These calculated values have been blurred a little, so none is exact

zinc-blende ZnSe, Zn monovacancy paired with Cl at a site normally held by Se at nearest-neighbour distance by approximate HSE06 -> binding energy (positive if they attract) (Cl_Se(+1) + v_Zn(-2) → Cl_Se–v_Zn(-1)) 1.15 eV
La2O3, O-site Cl with an adjacent O vacancy in charge state +3, hexagonal by approximate r2SCAN (remark: The guest and the vacancy have formal charges of one sign, so they may repel, and be kept together only by the definition; In r2SCAN a form with the empty site further from the guest, or the host further rearranged, lies up to 0.2 eV below the lowest compact form) -> long-range migration barrier (within the (0 0 1) plane) 1.47 eV
zircon-type HfSiO4, first-neighbour pair formed by the V_O defect and the Si-on-Hf substitution by approximate HSE06 (remark: the host may rearrange around Si_Hf(+2)) -> binding energy (positive if they attract) (Fermi level at the valence band's top) 0.29 eV
wurtzite GaN, one Al atom in place of a host Ga atom with the F_N substitutional defect as its nearest neighbour by approximate HSE06 -> transition level for +2/0 relative to the VBM 2.24 eV